Estimated by a model fitted to DFT

| Compound | Theory | Remark | Work of separation W_sep [J m-2] |
|---|---|---|---|
| Ta(110) [Im3̄m] on a ZrS₂(0001) [P3̄m1] substrate | ML-predicted r²SCAN+rVV10 | this method failed a lab check: work of separation | 2.28 |
| Hf(0001) [P6₃/mmc] on a HfW₂(100) [Fd3̄m] substrate | ML-predicted r²SCAN+rVV10 | - | 4.67 |
| Ag(100) [Fm3̄m] on an YIr₂(110) [Fd3̄m] substrate | ML-predicted r²SCAN+rVV10 | - | 2.58 |
| CuSbS₂(001) [Pnma] on an InGaAs₂(001) [P4̄m2] [zincblende (100)] substrate | ML-predicted r²SCAN+rVV10 | - | 0.62 |
| W(110) [Im3̄m] on a Cr₅B₃(101) [I4/mcm] substrate | ML-predicted r²SCAN+rVV10 | - | 5.91 |
| ScSe(100) [Fm3̄m] on a Ba₂ZrS₄(001) [I4/mmm] substrate | ML-predicted r²SCAN+rVV10 | this method failed a lab check: work of separation | 0.69 |
| HoS(100) [Fm3̄m] on a TaAs₂(201̄) [C2/m] substrate | ML-predicted r²SCAN+rVV10 | - | 1.46 |
| YCu₅(101̄0) [P6/mmm] on a La(111) [Fm3̄m] substrate | ML-predicted r²SCAN+rVV10 | - | 2.5 |
| Nb₃Pt(111) [Pm3̄n] on a CoSi₂(111) [Fm3̄m] substrate | ML-predicted r²SCAN+rVV10 | - | 4.37 |
| Fm-3m PaAs(100) on I4/m Ti4O5(001) | ML-predicted r²SCAN+rVV10 | - | 1.81 |
| I4/mmm VNi3(001) on P63/mmc V2AlC(0001) | ML-predicted r²SCAN+rVV10 | - | 5.87 |
| Pnma Nb2C(100) on Fm-3m VH2(111) | ML-predicted r²SCAN+rVV10 | - | 2.69 |